Machine-learning estimates, not calculations

| crystal | functional | remark | work of separation per unit area [J/m^2] |
|---|---|---|---|
| TiW (110) (Fd-3m) [bcc (110)] grown on TlCl (110) (Pm-3m) | ML-estimated r2SCAN+rVV10 | this method failed a lab check: work of separation | 1.33 |
| YZn (110) (Pm-3m) grown on LaCuOS (102) (P4/nmm) | ML-estimated r2SCAN+rVV10 | this method failed a lab check: work of separation | 1.57 |